Estimates from a network trained on simulations:

[ML-r²SCAN] amorphous Ir66Ti27In7 oxide (remark: a learned potential made the glass): low-frequency dielectric constant = 17.8
[ML-r²SCAN] As1 Bi1 Na2 Se4 (P2/m), temperature: 300: lattice contribution to the thermal conductivity at 300 K (directional average, single isotope per element, r2SCAN + BTE) = 1.09 W/(m·K)
[ML-r2SCAN+rVV10 with HSE06 band edges] oP10-CrB4(101)/cubic PbS(100) stack (remark: this method failed a lab check): n-SBH = -0.02 eV
[ML-r2SCAN with HSE06 band edges] Nd1 O9 V3 (P21/m), molybdenum replacing vanadium (Mo_{V}) (remark: further charges may be stable; 4f levels left out): (+1/0) charge transition level above the VBM = 3.20 eV
[ML-PBEsol] BaGd4O4 (I4/m): compression modulus = 88 GPa
[ML-RPBE] Ge2 N1 V4 (Pbam), (010) surface: ΔE_O (RPBE) = -1.45 eV
[ML-r2SCAN+rVV10 with HSE06 band edges] PtTe–PtSe2 monolayer interface (remark: this method failed a lab check): n-SBH = 0.84 eV
[ML-HSE06] Mg2Cd3SeS4 (I4/m), (001) surface, from the bulk band edges: IP = 6.23 eV
[ML-r2SCAN+rVV10] Ag2 Br24 Ga3 Rb6 Sc3 (R-3): CBM effective mass = 3.1 m0
[ML-r2SCAN with HSE06 band edges] Zr5Ge3 on ZnO(0001) (remark: this method failed a lab check): n-SBH = -0.77 eV
[ML-r²SCAN] Mg2CuH6C4N6 (C2): static dielectric constant = 5.10
[ML-r2SCAN+rVV10] Bi(01-12)–PtS2 monolayer interface: rigid work of separation = 0.38 J m-2
[ML-r2SCAN+rVV10] amorphous Zr36Hf32Lu18Si14 oxynitride with 29% N (remark: a learned potential made the glass): mass density ρm = 7.33 g/cc
[ML-r2SCAN+rVV10 with HSE06 band edges] Ag(111)–GaSe monolayer interface (remark: this method failed a lab check): n-SBH = 0.59 eV
[ML-r2SCAN+U] Mn1 O8 P2 V1 (P21/m): mh = 4.9 m0
[ML-r²SCAN] Cu2 S2 Si1 Te2 Zn1 (I-42m), temperature: 300: lattice contribution to the thermal conductivity at 300 K (directional average, single isotope per element, r2SCAN + BTE) = 5.6 W/(m·K)